## Al1 K1 O6 Te1 in Cc, monoclinic
ML-DFT-r2SCAN results
mean electron effective mass: 1.73 m_e

## Au(Zr) alloy at 800 K
ML-DFT-r2SCAN results
free energy of segregation to grain boundaries: -0.18 eV

## Nb3Pt on InGaP2(110)
ML-DFT-r2SCAN results
interface energy: 0.45 J/m²

## Ga3 Sb1 Se2 Te1 in Cm, monoclinic
ML-r2SCAN+rVV10 results
bulk modulus: 38.0 GPa

## Au6 La5 Sr1 in Cmmm, orthorhombic
ML-DFT-r2SCAN results
plasma frequency: 4.37 eV

## B3 Cu2 Li1 S6 in I-42d, tetragonal
ML-r2SCAN+rVV10 results
remark: without LO-TO splitting
highest zone-center phonon frequency: 712 cm-1

## PdGe2 in Fm-3m, (331) surface
ML-DFT-r2SCAN results
work function: 4.58 eV

## interface of GaAs0.875P0.125 with GaAs0.3125P0.6875, (001) orientation, at the in-plane lattice constant of In0.375Al0.625As
ML-HSE06 with spin–orbit coupling results
remark: this method failed a lab check
hole barrier from the first layer into the second: 0.11 eV

## Ni3Pb3SO10 in R32
ML-r2SCANh results
predicted band gap: 3.00 eV

## B2 La1 Nb2 Sc1 in P-4m2, tetragonal
ML-DFT-HSE06 results
predicted band gap: 0.00 eV

## bcc sodium(110) on hexagonal cadmium sulfide (11-20)
ML-r2SCAN+rVV10 results
remark: this method failed a lab check
work of separation: 0.88 J/m²

## Pt2 Si2 Sr1 Y1 in P213, cubic, neutral Y vacancy defect (Vac_{Y}), yttrium chemical potential at its upper limit
ML-r2SCAN+rVV10 results
formation energy: 4.54 eV

## melt-quenched amorphous 76.6Ta2O5-19.8HfO2-3.6B2O3 (mol%)
ML-r2SCAN with HSE06's shift results
remark: a learned potential made the glass; this method failed a lab check
predicted Tauc gap: 4.70 eV

## AcYMg5Sn3Ir in P-4
ML-DFT-r2SCAN results
remark: without LO-TO splitting
highest zone-center phonon frequency: 277 cm-1

## (011)-oriented N2 Ta2 Ti1 surface in Cmcm, orthorhombic
ML-DFT-r2SCAN results
work function: 3.82 eV

## (015)-oriented Ti1 V1 W2 surface in Immm, orthorhombic
ML-DFT-r2SCAN results
work function: 3.89 eV

## Dy1 Ho1 Mn4 Si4 in Pmmn, orthorhombic
ML-DFT-r2SCAN results
formation energy: -0.62 eV/atom

## Al2 Cu1 Li1 in Fm-3m, cubic
ML-DFT-r2SCAN results
phonon-limited resistivity at 300 K: 10.1 μΩ cm

## TiN(001) on NiGe(111) (MnP structure)
ML-r2SCAN+rVV10 results
remark: this method failed a lab check
work of separation: 1.57 J/m²

## VNi2 on gallium nitride (000-1)
ML-DFT-r2SCAN results
interface energy: 1.82 J/m²

## Au(001) on LaInO3(100) (orthorhombic perovskite structure)
ML-r2SCAN+rVV10 with HSE06 band edges results
electron barrier: 2.03 eV

## Na3Ag4CuCd4Zr8Po20 in I-4
ML-DFT-r2SCAN results
electronic permittivity by r2SCAN: 14.1

## Ga1 La7 Li8 Mg48 O64 in I4/mmm, tetragonal
ML-DFT-r2SCAN results
predicted band gap: 3.91 eV

## amorphous Ga68Ge32 oxynitride with 36% N
ML-DFT-r2SCAN results
remark: a learned potential made the glass
predicted gap with tail states: 2.50 eV